formula & symmetry & case & method & remark & result \\
\hline
Zr2ZnInGaCu2Rh & F-43m & - & ML-DFT-HSE06 & - & estimated band gap 0.00 eV \\
TiMgO4 & Imma, orthorhombic & at 300 K & ML-r2SCAN+rVV10 & - & isotopically pure lattice thermal conductivity 10.2 W/(m K) \\
melt-quenched amorphous N-Si-H-B (24 at.% Si, 24 at.% H and 21 at.% B, balance N, 2.261 g/cc) & - & - & ML-r2SCAN+rVV10 & a learned potential made the glass & formation energy -0.55 eV/atom \\
MnNi5 & C2/m & - & ML-DFT-r2SCAN & - & plasma frequency 5.71 eV \\
bcc Cr & - & dilute Pd dopant & ML-DFT-r2SCAN & - & heat of solution from its element 0.51 eV \\
Hf(10-11)/BiInO3(110) & - & - & ML-r2SCAN+rVV10 with HSE06 band edges & this method failed a lab check & electron barrier 1.48 eV \\
Ti2RhIrAs2 & Pm & Sn on As's site & ML-DFT-HSE06 & further charges may be stable & transition level above valence band (0/-1) 0.01 eV \\
SnTeS4 & P2/m, monoclinic & - & ML-r2SCAN and PBEsol+U & - & static permittivity 48.6 \\
Ga7C & C2/m & - & ML-r2SCAN, quasi-harmonic to first order & - & mean linear thermal expansion at 300 K by r2SCAN 16.2 10⁻⁶/K \\
Sr2AgAs2O8 & Pmm2, orthorhombic & (110) surface, from the bulk band edges & ML-DFT-HSE06 & - & ionization energy 6.96 eV \\
La6In5C9O3 & Immm & - & ML-DFT-r2SCAN & - & estimated band gap 0.00 eV \\
AlGa4CoTi & P4/mmm, tetragonal & - & ML-DFT-r2SCAN & - & plasma frequency 4.62 eV \\
NiCrC & Pc, monoclinic & neutral point defect Va_C, C-rich & ML-DFT-r2SCAN & - & defect formation energy 0.66 eV \\
C8H18N2NiS2 & Pc, monoclinic & (010) surface, from the bulk band edges & ML-r2SCAN+rVV10 & - & ionization energy 4.12 eV \\
V3Ta3C & Fd-3m, cubic & (111) surface & an ML model of the study of adsorption in HSE06 (starting from r2SCAN's structures) & - & adsorption energy of OH by HSE06 -2.47 eV \\
melt-quenched amorphous Sn0.68In0.29Ge0.03O1.855 & - & - & ML-r2SCAN+rVV10 & a learned potential made the glass & density 6.62 g/cm³ \\
In0.3125Ga0.6875As0.5Sb0.5/AlSb0.9375As0.0625 heterojunction on a (110) InP substrate & - & - & ML-HSE06+SOC & this method failed a lab check & hole barrier from the first layer into the second 0.10 eV \\
PdBaO3 & C2221, orthorhombic & (110) surface, from the bulk band edges & ML-DFT-HSE06 & - & ionization energy 5.23 eV \\
PtNi2P & P3m1, trigonal & - & ML-DFT-r2SCAN & - & plasma frequency 4.98 eV \\
Al0.625In0.375Sb/Ga0.5625In0.4375Sb heterojunction on a (110) GaSb substrate & - & - & ML-HSE06+SOC & this method failed a lab check & electron barrier from the first layer into the second -0.41 eV \\
melt-quenched amorphous Ge0.13As0.16Te0.71 & - & - & ML-r2SCAN with HSE06's shift & a learned potential made the glass; this method failed a lab check & estimated Tauc gap 0.65 eV \\
DyGaAl & P63/mmc & (10-12) surface & ML-DFT-r2SCAN & - & surface energy 1.20 J/m2 \\
InCo3Fe4 & Imma, orthorhombic & pair of Fe_Co and Co_Fe antisite defects, charge: 0 & ML-DFT-r2SCAN & - & energy to exchange two nearby atoms 0.06 eV \\
Ba2SeO & R-3m, rhombohedral & point defect La_Ba & ML-DFT-HSE06 & further charges may be stable & transition level above valence band (+1/0) 2.86 eV \\